{"formula": "SrCo2O(ScO3)2", "sg": "R32", "case": "(10-14) facet, from the bulk band edges", "xc": "ML-r2SCAN meta-GGA", "ionization potential [eV]": 5.62}
{"formula": "CuMgV2O6", "sg": "Pna21", "case": "temperature: 300 K", "xc": "ML-r2SCAN+U", "kL (no isotope scattering) [W m⁻¹ K⁻¹]": 2.78}
{"formula": "copper indium disulfide", "sg": "Pnma", "case": "(001) facet, from the bulk band edges", "xc": "ML-r2SCAN+rVV10", "ionization potential [eV]": 5.43}
{"formula": "a-B2O3-BaO-SiO2 (24.4 mol% SiO2 and 22.9 mol% BaO, balance B2O3)", "xc": "ML-r2SCAN meta-GGA", "remark": "a learned potential made the glass", "DC dielectric constant": 5.85}
{"formula": "Sr5Sn2B2Se5S5", "sg": "P21/m", "xc": "ML-rev-vdW-DF2", "E_f [eV per atom]": -1.39}
{"formula": "rubidium fluoride", "sg": "I4/mmm", "xc": "ML-HSE06 hybrid DFT", "estimated VBM–CBM gap [eV]": 7.67}
{"formula": "Ba0.5Ca0.5Zr0.75Ti0.25O3/AgTaO3 heterojunction (substrate: BiAl0.25Sc0.75O3(001))", "xc": "an ML model of a dielectric-dependent hybrid+SOC", "remark": "this method failed a lab check", "conduction band offset Ec(AgTaO3) − Ec(Ba0.5Ca0.5Zr0.75Ti0.25O3) [eV]": -0.48}
{"formula": "LuS(100) [Fm-3m]/LaCuOSe(102) [P4/nmm] Schottky contact", "xc": "ML-r2SCAN+rVV10 with HSE06 band edges", "remark": "this method failed a lab check", "n-type Schottky barrier height [eV]": 0.63}
{"formula": "Cd0.6875Zn0.3125Se/Ga0.5625In0.4375As heterojunction (substrate: InP(110))", "xc": "ML-HSE06+SOC", "remark": "this method failed a lab check", "conduction band offset Ec(In0.4375Ga0.5625As) − Ec(Zn0.3125Cd0.6875Se) [eV]": -0.14}
{"formula": "ordered NaInSi0.25Sn1.75P4", "sg": "C2221", "case": "(100) facet, from the bulk band edges", "xc": "ML-HSE06 hybrid DFT", "ionization potential [eV]": 5.28}
{"formula": "YGaTe3", "sg": "Ama2", "xc": "ML-r2SCAN+rVV10", "estimated VBM–CBM gap [eV]": 0.75}
{"formula": "Hg0.1875Zn0.8125Se/MgSe0.125S0.875 heterojunction (substrate: GaAs(001))", "xc": "ML-HSE06+SOC", "remark": "this method failed a lab check", "conduction band offset Ec(MgS0.875Se0.125) − Ec(Zn0.8125Hg0.1875Se) [eV]": 1.03}